Rough figures, taken from calculations and perturbed at random

approximate HSE06 predicts that Ge on Al's site next to Ge on Al's site in α-Al2O3 in R-3c (remark: some electrons of Ge_Al–Ge_Al(-4) may be the host's own) has a -2/-4 charge-state transition energy above the VBM of 8.01 eV.